In place of calculations or measurements, all entries below give a machine-learned model's estimate of what the named method would yield. Some random noise has been added.

In the ML-estimated DFT-HSE06 description of W on Si's site next to interstitial Fe in diamond cubic Si (Fd-3m), the binding energy E<sub>b</sub> (positive = bound) for neutral defects is 2.38 eV.
In this work, the E_b (positive if bound) for neutral pair from neutral constituents for an Ag–Mn defect pair (Ag_{Ge}–Mn_{i}) in α-Ge at the ML-estimated DFT-HSE06 level is 1.6 eV.
Method: ML-estimated DFT-HSE06; property: interstitial trapping energy; structure: the defect in diamond cubic Si (Fd-3m) made by adding the W interstitial to a dopant-vacancy complex of composition As2V (remark: all defects neutral); value: about 2.5 eV.
For the (Al_Ge–Ru_i) defect complex in zinc-blende SiGe (alloy with ordered site occupancy), we find the ML-estimated DFT-HSE06 binding energy of the complex (energy released on pairing) for neutral defects to be 1.4 eV.
Our ML-estimated DFT-HSE06 estimate of the pairing energy (neutral pair from neutral constituents, isolated defects minus complex) for a pair made of nickel at a substitutional site and arsenic at a substitutional site (Ni_{Si}–As_{Si}) in diamond cubic Si (No. 227) is 1.2 eV.
With exchange and correlation described by ML-estimated DFT-HSE06, the stepwise interstitial binding energy for interstitial Sc trapped by a vacant site bordered by three N in substitutional positions in Si (remark: all defects neutral) is 2.9 eV.
For the neutral-interstitial binding energy for the defect in diamond-cubic Ge made by adding a single Zn interstitial to the As3V complex, the ML-estimated DFT-HSE06 value is 4.0 eV.
For a system consisting of B_Si–Bᵢ in zincblende Si₀.₅Ge₀.₅ (chemically ordered alloy), the ML-estimated DFT-HSE06 association energy (positive means attraction) for neutral defects is 2.08 eV.
Turning to a monovacancy with two Te and one N substituted in its first shell in diamond cubic Si (Fd-3m), the ML-estimated DFT-HSE06 total association energy (energy released when the vacancy and all dopants come together, all species neutral) amounts to 8.2 eV.
ML-estimated DFT-HSE06 | a pair made of S substituting for Ge and the O interstitial (S_Ge–O_i) in zinc-blende Si0.5Ge0.5 (compositionally ordered alloy) | binding energy (positive if they attract) (between neutral defects) | about 1.4 eV
The short answer is that the ML-estimated DFT-HSE06 binding energy (positive if they attract) (between neutral defects) for Pt on Ge's site next to interstitial Ni in zinc-blende SiGe (F-43m, an ordered alloy) is 1.13 eV.
The predicted binding energy E_b (neutral pair from neutral constituents, isolated defects minus complex) for the Cl_i-Al_Si associate in Si, using ML-estimated DFT-HSE06, is about 1.03 eV.
In the ML-estimated DFT-HSE06 description of H on Ge's site next to O on Si's site in zinc-blende SiGe (F-43m, an ordered alloy), the binding energy (positive if they attract) (between neutral defects) is 2.1 eV.
The predicted interstitial-to-cluster binding energy for the Co_i defect trapped by the vacancy-dopant cluster InV in germanium (remark: all defects neutral), using ML-estimated DFT-HSE06, is 2.62 eV.
